Estimates, from a fitted model

Columns: ML-estimated volume per atom [Å³ per atom]; ML-estimated microhardness [gigapascals]; ML-estimated highest phonon frequency [cm-1]; ML-estimated formation enthalpy [eV/at.]
ErGeTe is 24.8, 3.5, 200, -1.07
Na2CaMnMo2O8 is 13.58, 4.3, 863, -2.33
LaAsF is 20.9, 4.1, 304, -2.76
Mn2NiWO6 (manganese nickel tungsten oxide) is 11.03, 6.6, 781, -1.99
Cs4PbS4 (cesium lead sulfide) is 38.2, 0.9, 345, -1.13
Nb3Te3P is 23.1, 4.9, 394, -0.71
RbSrBr3 (rubidium strontium bromide) is 37.5, 0.26, 165, -2.32
Cu0.27Zn0.73Cr2Se4 (copper zinc chromium selenide) is 20.7, 3.8, 303, -0.72
Ca6HfC6N10 is 15.29, 4.5, 1986, -0.92
C4Cl4O is 18.63, 1.3, 1692, -0.22
Tb-Pt-Sn compound Tb2Pt2Sn is 21.7, 5.0, 182, -1.13
K2Zn4Si2O9 is 13.64, 5.6, 998, -2.38
Bi7VSe8O4 is 22.8, 1.5, 441, -0.75
Tl2Li3P3O12 (C2/c) is 11.83, 4.1, 1095, -2.20
Sr4Zn3Ho4PtO15 is 13.29, 8, 681, -2.91
DyV2BrO9 is 14.53, 4.3, 987, -2.12
PdS6Cl2 (P-1) is 24.5, 1.2, 546, -0.24
GdGeCo is 18.20, 5.4, 260, -0.68
C4H6Cl2Re2OV is 13.31, 3.2, 3000, -0.38
KH3C6N2O is 11.90, 2.1, 3030, -0.16
Ba3SrGe3As12 is 26.8, 3.7, 301, -0.63
AlBV2Ag5NO9 is 12.99, 4.4, 1285, -1.59
CsAlH9C2N is 12.26, 1.6, 3086, -0.35
In13Pd3 is 23.2, 1.7, 167, -0.28
Al2Te4O11 is 13.95, 5.1, 884, -1.80
Rb3Ag3Te2H6O10 is 14.91, 1.6, 1969, -1.10
SrSi2PO7 is 12.51, 7.9, 1226, -3.11
Pr-Sn-Ag compound PrSnAg2 (Fm-3m) is 22.6, 2.3, 148, -0.50
C5W2 is 9.11, 34, 975, -0.06
Na3YbS3O12 is 12.85, 3.5, 1231, -2.18
BaCo2H3P3O9 is 12.13, 4.6, 1972, -2.00
Na2Co2Si2O7 is 12.34, 5.8, 1000, -2.38